Throughout this document, values are a machine-learned model's estimates of what the named functional would produce, not calculations or measurements. Some random noise has been added.

As for the gold(111)/ruthenium dioxide (110) boundary decorated with 6.0e14 atoms/cm² of Cl (remark: this method has passed no lab check, and failed one on pairs that react), the relaxed work of separation with ML-estimated r2SCAN+rVV10 comes out at about 1.00 J m-2.
We consider indium(101) on Nb-terminated Nb<sub>2</sub>AlC(0001) with 4.0e14 atoms/cm² of F where the two meet (remark: this method has passed no lab check, and failed one on pairs that react), for which the ML-estimated r2SCAN+rVV10 relaxed work of adhesion is 2.1 J m-2.
Property: work of separation after relaxation; system: platinum(111) on corundum-structured alumina(0001) with 8.9 atoms of N per square nanometre where the two meet (remark: not checked against measurements); ML-estimated r²SCAN value: 0.1 J m-2.
The ML-estimated r2SCAN+rVV10 functional places the work of separation after relaxation for the interface between scandium(0001) and TaN-terminated ε-TaN-structured tantalum nitride (0001) containing N at a dose of 2.9e14 cm^-2 (remark: this method has passed no lab check, and failed one on pairs that react) at 5.58 J m-2.
